Machine-learning estimates, not calculations

| Formula | Symmetry | System | Theory | Remark | Result |
|---|---|---|---|---|---|
| cubic calcium fluoride | - | Zn-on-Ca substitution neighboring a F vacancy | ML-predicted HSE06 | - | binding energy (positive if they attract) (between neutral defects) 0.9 eV |
| α-aluminium oxide | - | Se-on-O substitution neighboring a Si-on-O substitution | ML-HSE06 | - | binding energy (positive if they attract) (Se_O(0) + Si_O(+2) → Se_O–Si_O(+2)) 1.77 eV |
| 4H-silicon carbide | P63mc | C-on-Si antisite defect neighboring Mn at an interstitial site | ML-predicted HSE06 | - | binding energy (positive if they attract) (C_Si(0) + Mn_i(0) → C_Si–Mn_i(0)) 1.59 eV |
| tetragonal stannous oxide | P4/nmm | vacancy-assisted diffusion of substitutional C on O sites, tetragonal, q=+2 | ML-predicted r2SCAN | - | migration barrier 1.39 eV |
| monoclinic IGZO | P2/m | Al-on-Ga substitution neighboring a Sr-on-Zn substitution, compositionally ordered alloy | ML-predicted HSE06 | - | binding energy (positive if they attract) (between neutral defects) 0.03 eV |
| monoclinic HfO2 | P21/c | Lu on Hf's site next to N on O's site | estimated HSE06 | - | binding energy (positive if they attract) (Fermi level at mid-gap) -0.42 eV |
| monoclinic HZO | Pc | P-on-O substitution neighboring an Y-on-Zr substitution, compositionally ordered alloy | ML-predicted HSE06 | shallow levels aren't counted | transition level above valence band (0/-2) 2.88 eV |
| cubic magnesia | Fm-3m | Sn-on-Mg substitution neighboring F at an interstitial site | ML-HSE06 | - | binding energy (positive if they attract) (Sn_Mg(+2) + F_i(-1) → Sn_Mg–F_i(+1)) 1.02 eV |
| germanium-I | - | Ga on a lattice site neighboring vanadium at an interstitial site | ML-estimated HSE06 | - | binding energy (positive if they attract) (Ga_Ge(-1) + vanadium_i(+2) → Ga_Ge–vanadium_i(+1)) 0.8 eV |
| TaC | Fm-3m | Ni migration by the vacancy mechanism, rock-salt, on Ta's site, paired with a vacancy of Ta | ML-r2SCAN | - | migration barrier 4.08 eV |
| hexagonal gallium(III) nitride | P63mc | Ti(i) diffusion, wurtzite, q=+1 | ML-HSE06 | - | migration barrier 1.95 eV |
| LaAlO3 | R-3c | As migration by the interstitial mechanism, rhombohedral, charge -1 | ML-HSE06 | - | migration barrier 1.04 eV |
| rutile germanium oxide | P42/mnm | Ca-on-Ge substitution neighboring Li at an interstitial site | estimated HSE06 | shallow levels aren't counted | transition level above valence band (+1/0) 0.67 eV |
| alpha-quartz silicon dioxide | P3221 | As-on-O substitution neighboring a Hf-on-Si substitution | ML-predicted HSE06 | - | binding energy (positive if they attract) (Fermi level at the conduction band's bottom) 0.41 eV |
| monoclinic gallia | C2/m | Pd(i) diffusion, β-phase, q=+2 | surrogate r2SCAN | - | migration barrier 0.92 eV |
| monoclinic zirconium oxide | P21/c | F-on-O substitution neighboring a Na-on-Zr substitution | ML-HSE06 | shallow levels aren't counted | transition level above valence band (0/-2) 1.47 eV |
| cubic boron arsenide | F-43m | Ta(i) diffusion, zinc-blende, q=+3 | ML-predicted r2SCAN | - | migration barrier 2.52 eV |
| tungstenite (tungsten disulphide) | P63/mmc | C at an interstitial site neighboring Cu at an interstitial site | ML-HSE06 | - | binding energy (positive if they attract) (C_i(0) + Cu_i(+1) → C_i–Cu_i(+1)) 0.89 eV |
| zinc-blende GaAs | F-43m | Na on Ga's site next to P on Ga's site | estimated HSE06 | - | binding energy (positive if they attract) (between neutral defects) 2.73 eV |
| zircon-type hafnium orthosilicate | - | Y-on-Hf substitution neighboring F at an interstitial site | surrogate HSE06 | - | binding energy (positive if they attract) (between neutral defects) 1.28 eV |
| cubic indium sesquioxide | Ia-3 | vacancy-assisted diffusion of substitutional W on In sites, bixbyite, q=-3 | estimated r2SCAN | - | migration barrier 2.85 eV |
| hexagonal zinc(II) oxide | P63mc | vacancy-assisted diffusion of substitutional Ge on Zn sites, wurtzite, q=-2 | ML-predicted r2SCAN | - | migration barrier 1.37 eV |
| YOF | R-3m | Fe migration by the vacancy mechanism, rhombohedral, on Y's site, paired with a vacancy of Y, charge -4 | ML-predicted r2SCAN | - | migration barrier 2.81 eV |
| ZnTe | F-43m | Zr migration by the vacancy mechanism, zinc-blende, on Zn's site, paired with a vacancy of Zn, charge 0 | ML-predicted r2SCAN | - | migration barrier 1.46 eV |